Approximate values from a learned model (not calculations):

## Ag2Y2Se3S [Cm], Cl atom occupying a S lattice site
ML-DD-RSH-CAM results
remark: further charges may be stable
donor level (+/0) above Ev: 2.09 eV

## KGe3As3 [Pnma], interstitial As
ML-HSE06 hybrid DFT results
remark: further charges may be stable
donor level (+/0) above Ev: 0.56 eV

## TaAlO4 [C2/m], Bi atom occupying an O lattice site
ML-r2SCAN with HSE06 band edges results
remark: further charges may be stable
donor level (+/0) above Ev: 3.53 eV

## SrSe2 [C2/c], F on Se's site
ML-HSE06 hybrid DFT results
remark: further charges may be stable
donor level (+/0) above Ev: 0.37 eV

## NiCuSbS3 [P212121], Tm atom occupying a Ni lattice site
ML-r2SCAN with HSE06 band edges results
remark: further charges may be stable; 4f levels left out
donor level (+/0) above Ev: 1.08 eV

## Cu3Ge2Nb2O12 [Pn-3], Cl atom occupying an O lattice site
ML-r2SCAN with HSE06 band edges results
remark: further charges may be stable
donor level (+/0) above Ev: 3.19 eV

## Sr7HfB6O18 [R-3], Nb atom occupying a Hf lattice site
ML-r2SCAN with HSE06 band edges results
remark: further charges may be stable
donor level (+/0) above Ev: 3.26 eV

## HfSe2 [P-3m1], Ti atom occupying a Hf lattice site
ML-r2SCAN+rVV10 with HSE06 band edges results
remark: further charges may be stable
donor level (+/0) above Ev: 0.01 eV

## GeSiTe4 [Cmme], Sb atom occupying a Ge lattice site
ML-DD-RSH-CAM results
remark: further charges may be stable
donor level (+/0) above Ev: 0.48 eV

## GeSe2 [P21/c], As atom occupying a Ge lattice site
ML-HSE06 hybrid DFT results
remark: further charges may be stable
donor level (+/0) above Ev: 1.20 eV

## NiCd3S4 [P-43m], S antisite on the Cd site
ML-DD-RSH-CAM results
remark: further charges may be stable
donor level (+/0) above Ev: 1.05 eV

## TaInTl2S5 [Pc], F atom occupying a S lattice site
ML-DD-RSH-CAM results
remark: further charges may be stable
donor level (+/0) above Ev: 1.56 eV

## LuSbO4 [P2/c], Ta atom occupying a Sb lattice site
ML-DD-RSH-CAM results
remark: further charges may be stable
donor level (+/0) above Ev: 1.71 eV

## Li4GeO4 [Cmcm], Al atom occupying a Ge lattice site
ML-r2SCAN with HSE06 band edges results
remark: further charges may be stable
donor level (+/0) above Ev: 0.98 eV

## GaSb [F-43m], Se atom occupying a Sb lattice site
ML-HSE06 hybrid DFT results
remark: further charges may be stable
donor level (+/0) above Ev: 0.82 eV

## wurtzite-stannite ZnAg2GeS4, F atom occupying a S lattice site
ML-HSE06 hybrid DFT results
remark: further charges may be stable
donor level (+/0) above Ev: 1.37 eV